Properties predicted by machine learning for materials that may not exist (not first-principles results):

Calculations on Ga3Al49Mn5Mg7La14 (space group I-4m2) with ML-r2SCAN yield a predicted electronic band gap of 0.00 eV.

Calculations on AlNi9Sb2 (space group P-1) with ML-r2SCAN+rVV10 yield a predicted electronic band gap of 0.00 eV.

With ML-r2SCAN+rVV10, we obtain for Hf2SiFr2 (space group P63/mmc) a predicted electronic band gap of 0.00 eV.

With ML-r2SCAN, we obtain for Co4MgHf4Ge7 (space group Cmmm) a predicted electronic band gap of 0.00 eV.